Neural-network predictions for materials that may not exist

We ran ML-r2SCAN on the (0001) surface plane of potassium bismuth niobium oxide (K2BiNbO6) (R3, #146) and found that its surface energy is 0.3 J m-2. When the (001) surface plane of Ca-Sc compound Ca3Sc (Cmcm, #63) is calculated with ML-r2SCAN, the vacuum work function is 3.0 eV. We ran ML-HSE06 on a sulfur antisite on the boron site in B2TeS2 (Cc, #9) (remark: further charges may be stable) and found that its acceptor level (-/0) above Ev is 1.0 eV. We ran ML-r2SCANh on magnesium titanium oxide (MgTi14O25) (C2/c, #15) and found that its εs is 24. We ran ML-r2SCAN on the a-ZrO2/W3V interface (remark: a learned potential made the glass; this method failed a lab check) and found that its effective work function of the metal on the dielectric is 4.0 eV. We ran ML-r2SCAN on lutetium niobium nickel germanide (LuNb5NiGe5) (R3m, #160) and found that its shear modulus is 95 GPa. When the Zn0.9375Mg0.0625S0.25Se0.625Te0.125/Zn0.75Hg0.25S interface grown on GaAs(001) is calculated with ML-HSE06 with spin–orbit coupling (remark: this method failed a lab check), the valence band discontinuity ΔEv (positive if higher in Zn0.9375Mg0.0625S0.25Se0.625Te0.125) is 0.5 eV. When the (010) surface plane of bismuth oxide (Bi2O3) (Pna2_1, #33) is calculated with ML-r2SCAN+rVV10, the ionization potential is 5.5 eV. When Ge on Se's site in PbGeSe2 (R3m) is calculated with ML-HSE06 (remark: further charges may be stable), the donor level (0/+) above Ev is 0.0 eV. When the V(110)/1L-InSe junction is calculated with ML-r2SCAN+rVV10 with HSE06 band edges (remark: this method failed a lab check), the n-SBH is 0.9 eV. When CoGa3 on Ge(111) is calculated with ML-r2SCAN with HSE06 band edges (remark: this method failed a lab check), the n-SBH is 0.6 eV. We ran ML-r2SCAN on Ta and Ag on each other's sites in AgTaS3 (Cc) (charge: 0) and found that its total energy change on exchanging the positions of two nearby atoms is 3.3 eV. When the Ba-Ga compound BaGa13 (Fm-3c, #226) is calculated with ML-r2SCAN, the estimated band-gap energy is 0.0 eV. We ran ML-HSE06 with spin–orbit coupling on the Al0.875In0.125As/GaSb0.3125P0.6875 interface grown on GaAs(001) (remark: this method failed a lab check) and found that its conduction band discontinuity ΔEc (positive if higher in GaP0.6875Sb0.3125) is 0.2 eV. We ran ML-r2SCAN+rVV10 on the Sc(0001)/1L-arsenene junction and found that its unrelaxed separation energy per unit area is 4.7 J m-2. When the (001) surface plane of Ca-Ag-Bi compound CaAgBi2 (P4/nmm, #129) is calculated with ML-RPBE, the energy of nitrogen adsorption with the revised Perdew–Burke–Ernzerhof (RPBE) functional is 1.2 eV. We ran ML-r2SCAN+rVV10 on K2SiAs2 (Ibam) (remark: without LO-TO splitting) and found that its highest optical phonon frequency at Γ is 422 cm-1. When ZrW2 on BeTe(001) is calculated with ML-r2SCAN, the interfacial energy γ is 0.8 J m-2. When the a-ZrO2/PbHf interface is calculated with ML-r2SCAN (remark: a learned potential made the glass; this method failed a lab check), the effective work function of the metal on the dielectric is 3.7 eV. When TiOF2 (C222_1, #20) is calculated with ML-r2SCAN+rVV10, the formation energy per atom is -3.5 eV/atom. We ran ML-r2SCAN+U on TiWO4 (I41/amd) (at 300 K) and found that its κL (isotopically pure) is 9 W m⁻¹ K⁻¹. We ran ML-HSE06 on cesium magnesium hydride (CsMgH3) (R-3m, #166) and found that its electronic dielectric constant is 3.4. When amorphous Sb27Ge4S69 is calculated with ML-r2SCAN (remark: a learned potential made the glass), the εs is 15. When Ti3TaNi12 (P4/mmm) is calculated with ML-r2SCAN, the intrinsic resistivity at 300 K is 21 μΩ cm.